In2N8ThZr6 [#12] by ML-DFT-PBEsol -> bulk modulus B 158 GPa
H2O3V [#15] by ML-DFT-HSE06 -> predicted E_gap 3.39 eV
Ga13Mg3 [#38] by ML-DFT-r2SCAN -> predicted E_gap 0.00 eV
amorphous Ge40Si14Se46 (at.%) by ML-DFT-HSE06 (remark: a learned potential made the glass) -> predicted band gap (tail states excluded) 1.83 eV
GaSb/In0.5625Ga0.4375As on InP(001) by ML-HSE06 + SOC (remark: this method failed a lab check) -> valence band offset (GaSb relative to In0.5625Ga0.4375As) 0.83 eV
BaRu2K2 [I4/mmm], (310) surface by ML-DFT-r2SCAN -> surface energy γ 0.23 J m-2
Ni3B on SiGe(110) by ML-r2SCAN with HSE06 band edges (remark: this method failed a lab check) -> ΦBn 0.68 eV
amorphous Ge18As26Se56 (at.%) by ML-r2SCAN+rVV10 (remark: a learned potential made the glass) -> elastic modulus 16.7 GPa
Al8Co3Fe6Si11 [#51] by ML-DFT-r2SCAN -> modulus of elasticity in shear 123 GPa
orthorhombic Ru5Si3(010)/orthorhombic Ba2ZnBi2(010) by ML-r2SCAN+rVV10 with HSE06 band edges (remark: this method failed a lab check) -> ΦBn 0.09 eV
BiClO14Rb18Zn4 [#186] by ML-DFT-r2SCAN -> electron band mass 0.71 m₀
Ag5CoMoPt6 [#139] by ML-DFT-r2SCAN -> plasma frequency 4.46 eV